Estimated by a model fitted to DFT

Calculations on the Mn_Si–Ti_Si pair in β-Si₃N₄ with estimated HSE06 hybrid DFT yield a complex binding energy for (Mn_Si–Ti_Si)⁺ from Mn_Si⁺ + Ti_Si⁰ (positive means attraction) of 0.16 eV.
Calculations on the Sr_Al–Niᵢ pair in AlN with ML-predicted HSE06 hybrid DFT yield a complex binding energy for (Sr_Al–Niᵢ)⁰ from Sr_Al⁻ + Niᵢ⁺ (positive means attraction) of 1.02 eV.
Calculations on Ag on Hf's site next to N on O's site in monoclinic HfO2 (space group P21/c) with ML-HSE06 hybrid DFT yield a complex binding energy for (Ag_Hf–N_O)²⁺ from Ag_Hf⁻ + N_O³⁺ (positive means attraction) of 3.5 eV.
Calculations on the Be_Zr–Zn_Hf pair in HfZrO₄ (space group Pc) (ordered arrangement of the alloy atoms) with ML-HSE06 hybrid DFT yield a complex binding energy for (Be_Zr–Zn_Hf)⁴⁻ from Be_Zr²⁻ + Zn_Hf²⁻ (positive means attraction) of -0.23 eV.
Calculations on the B_Ga–Lu_Ga pair in GaN with ML-predicted HSE06 hybrid DFT yield a complex binding energy for Fermi energy at the valence band edge (positive means attraction) of 0.56 eV.
With ML-HSE06 hybrid DFT, we obtain for Ga on P's site next to Si on P's site in zinc-blende InP (space group F-43m) a complex binding energy for (Ga_P–Si_P)⁻ from Ga_P⁰ + Si_P⁻ (positive means attraction) of 0.29 eV.
With ML-estimated HSE06 hybrid DFT, we obtain for the O_C–Y_Si pair in 4H-SiC a complex binding energy for (O_C–Y_Si)⁻ from O_C⁰ + Y_Si⁻ (positive means attraction) of 1.96 eV.
With ML-HSE06 hybrid DFT, we obtain for the C_P–Sr_Ga pair in GaP a complex binding energy for neutral pair from neutral constituents (positive means attraction) of 0.97 eV.
Calculations on the Ba_B–P_B pair in zinc-blende BN with ML-predicted HSE06 hybrid DFT yield a complex binding energy for (Ba_B–P_B)³⁺ from Ba_B⁺ + P_B²⁺ (positive means attraction) of -0.64 eV.
With surrogate HSE06 hybrid DFT, we obtain for the Mg_Ga–Coᵢ pair in GaAs a complex binding energy for (Mg_Ga–Coᵢ)⁰ from Mg_Ga⁻ + Coᵢ⁺ (positive means attraction) of 0.47 eV.
With ML-estimated HSE06 hybrid DFT, we obtain for the La_Sc–Zr_Sc pair in cubic Sc₂O₃ a complex binding energy for (La_Sc–Zr_Sc)²⁺ from La_Sc⁺ + Zr_Sc⁺ (positive means attraction) of -0.11 eV.
With ML-HSE06 hybrid DFT, we obtain for interstitial C next to interstitial Na in MgO (space group Fm-3m) a complex binding energy for Fermi energy at the conduction band edge (positive means attraction) of 1.42 eV.